* CuAg6Au5 [Immm]: ML-r2SCAN L* 92.1
* Ca2Sc2Zn5In5Pd8 [I-4]: ML-r2SCAN L* 81.2
* BaZn2Pd [Cmcm]: ML-r2SCAN L* 80.8
* orthorhombic Sc1 Sn2 Y1 [Pmc2<sub>1</sub>]: ML-r2SCAN L* 73.6
* orthorhombic Ag2 Au3 Ca3 Y5 [Pba2]: ML-r2SCAN L* 80.4
* tetragonal Al1 Au1 Pd1 Zn1 [P4mm]: ML-r2SCAN L* 81.8
* cubic In1 Mg3 Y4 [Im-3m]: ML-r2SCAN L* 78.4
* tetragonal La2 Nb9 Sc3 Si10 [P4/mbm]: ML-r2SCAN L* 76.3
* hexagonal Pd9 Sc1 Sn3 Yb3 Zr1 [P-62m]: ML-r2SCAN L* 76.6
* tetragonal Ag7 Ga2 Mg3 [I4/mmm]: ML-r2SCAN L* 85.4
* tetragonal N1 O1 V1 Zr1 [P4/nmm]: ML-r2SCAN L* 73.8
* Sr3Zn4Sn4 [Immm]: ML-r2SCAN L* 78.1
* KPd2Cu3 [P6/mmm]: ML-r2SCAN L* 77.1
* Nb8SiB [Pmma]: ML-r2SCAN L* 81.3
* trigonal C4 Sc2 Se6 Ti8 Zr3 [P3]: ML-r2SCAN L* 70.9
* Mg4Zn4SiSn2GeAu4 [P4/mmm]: ML-r2SCAN L* 84.4
* orthorhombic Al1 Ga1 La1 Sn1 [Pmmm]: ML-r2SCAN L* 86.6
* Sr3La2Sn3IrAu2 [Cmmm]: ML-r2SCAN L* 73.7
* tetragonal Ag1 La2 Ni4 Sb3 [P-4m2]: ML-r2SCAN L* 72.8
* rhombohedral C8 Sc3 V6 [R3]: ML-r2SCAN L* 75.1
* tetragonal La3 Mg2 Zn1 [P4/mmm]: ML-r2SCAN L* 81.8
* rhombohedral Co6 N1 [R-3m]: ML-r2SCAN L* 79.4
* monoclinic As2 Sb3 Te1 Y6 [C2/m]: ML-r2SCAN L* 66.4
* rhombohedral Ca4 N8 Sc1 Y3 [R-3m]: ML-r2SCAN L* 47.4
* tetragonal Ca2 Ga4 Ge3 In1 [P-4m2]: ML-r2SCAN L* 82.5
* tetragonal Ga3 Pt4 Ta1 Y2 [P-4m2]: ML-r2SCAN L* 75.4
* rhombohedral Cu1 N1 Pu1 Se1 [R-3m]: ML-r2SCAN L* 57.7
* Y4Si2Pd19Au18 [Immm]: ML-r2SCAN L* 79.1
* tetragonal Ni4 Ru1 Zn5 [P4/mmm]: ML-r2SCAN L* 80.6
* orthorhombic Be1 Mg1 Sc1 Ti2 Zr2 [Cmmm]: ML-r2SCAN L* 80.8
* orthorhombic Ca3 Ir1 Mg2 Si2 Sr1 [Pmm2]: ML-r2SCAN L* 75.3
* Mg3Rh4Bi [R-3m]: ML-r2SCAN L* 79.1